Estimated by a model fitted to DFT

Formula; Functional; Remark; Result
bcc Mo(100) with an orthorhombic Ru5Si3(100) overlayer; surrogate r2SCAN+rVV10; -; work of interfacial separation 5.48 J/m²
hexagonal Ta2AlC(0001) with a cubic TiC(100) overlayer; surrogate r2SCAN+rVV10; -; work of interfacial separation 4.42 J/m²
monoclinic Ta2O5(100) with a tetragonal ScPO4(110) overlayer; surrogate r2SCAN+rVV10; -; work of interfacial separation 1.66 J/m²
tetragonal Ba3In2O6(001) with a tetragonal Pd4Se(110) overlayer; surrogate r2SCAN+rVV10; this method failed a lab check: work of separation; work of interfacial separation 1.46 J/m²
cubic La(100) with a tetragonal MoSi2(110) overlayer; surrogate r2SCAN+rVV10; -; work of interfacial separation 2.86 J/m²
α-BiNbO4(100) with a hexagonal Co(10-10) overlayer; surrogate r2SCAN+rVV10; this method failed a lab check: work of separation; work of interfacial separation 1.63 J/m²
hexagonal Co(10-10) with a fcc Au(100) overlayer; surrogate r2SCAN+rVV10; -; work of interfacial separation 3.05 J/m²
orthorhombic Si2CN4(100) with a trigonal CdAs2O6(10-10) overlayer; surrogate r2SCAN+rVV10; -; work of interfacial separation 1.76 J/m²
rhombohedral Cs2O(10-14) with a P-AuBr(001) overlayer; surrogate r2SCAN+rVV10; -; work of interfacial separation 0.56 J/m²
orthorhombic BaTiO3(010) with an orthorhombic SiSe2(010) overlayer; surrogate r2SCAN+rVV10; -; work of interfacial separation 0.29 J/m²
cubic YB6(110) with a tetragonal Sn(100) overlayer; surrogate r2SCAN+rVV10; -; work of interfacial separation 1.39 J/m²
fcc Pd(111) with a monoclinic Nb2Se(001) overlayer; surrogate r2SCAN+rVV10; -; work of interfacial separation 2.47 J/m²
tetragonal TiAl3(001) with a tetragonal TiAlN2(001) [rock salt (100)] overlayer; surrogate r2SCAN+rVV10; -; work of interfacial separation 2.77 J/m²
film of Be(0001) on C-terminated tungsten carbide-structured WC(0001); surrogate r2SCAN+rVV10; this method has passed no lab check, and failed one on pairs that react; work of separation (WoS) 6.05 J/m²
film of Au(001) on wurtzite-structured BeO(11−20); surrogate r2SCAN+rVV10; this method failed a lab check: a work of adhesion's change between two substrates; work of separation (WoS) 0.56 J/m²
Ia-3 Sc2O3(100) on Fm-3m CaO(100); surrogate r2SCAN+rVV10; -; work of interfacial separation 1.27 J/m²
tetragonal FeF2(001) with a L-Mg2NF(001) overlayer; surrogate r2SCAN+rVV10; -; work of interfacial separation 1.32 J/m²
L12 HfIr3(111) with a tetragonal TaMoN(001) overlayer; surrogate r2SCAN+rVV10; -; work of interfacial separation 2.87 J/m²
P63/mmc AuSn(10-11) on Im-3m Mo(110); surrogate r2SCAN+rVV10; -; work of interfacial separation 2.99 J/m²
hexagonal BeO(0001)B with a perovskite GdScO3(110) overlayer; surrogate r2SCAN+rVV10; -; work of interfacial separation 2.22 J/m²
Pmna PdP2O6(010) on Fm-3m SrS(100); surrogate r2SCAN+rVV10; -; work of interfacial separation 0.73 J/m²
I4/mmm TiH2(101) on I4/mcm Pt3Ge(101); surrogate r2SCAN+rVV10; -; work of interfacial separation 2.64 J/m²
fcc Th(111) with a tetragonal W5Si3(110) overlayer; surrogate r2SCAN+rVV10; -; work of interfacial separation 3.51 J/m²
rock-salt NiO(100) with a cubic SrHg(110) overlayer; surrogate r2SCAN+rVV10; this method failed a lab check: work of separation; work of interfacial separation 0.85 J/m²
cubic BeSe(111)A with a cubic LaPb3(111) overlayer; surrogate r2SCAN+rVV10; this method failed a lab check: work of separation; work of interfacial separation 0.96 J/m²
α-Ga(100) with a tetragonal Hf5Te4(110) overlayer; surrogate r2SCAN+rVV10; -; work of interfacial separation 1.16 J/m²
P-3m1 SnSe2(0001) on Pnma SrZnO2(001); surrogate r2SCAN+rVV10; -; work of interfacial separation 0.52 J/m²
fcc Ni(100) with a cubic ZrC(100) overlayer; surrogate r2SCAN+rVV10; -; work of interfacial separation 3.14 J/m²
trigonal Nd2O2Se(01-11) with a trigonal BaMg2Sb2(10-11) overlayer; surrogate r2SCAN+rVV10; -; work of interfacial separation 0.69 J/m²
L12 ScRh3(111) with a B2 HoMg(110) overlayer; surrogate r2SCAN+rVV10; -; work of interfacial separation 3.38 J/m²
P42/mnm CoGa3(111) on Pm-3m Cu3Au(111); surrogate r2SCAN+rVV10; -; work of interfacial separation 2.37 J/m²
orthorhombic CsCuO(110) with a spinel Mg2GeO4(111) overlayer; surrogate r2SCAN+rVV10; -; work of interfacial separation 0.84 J/m²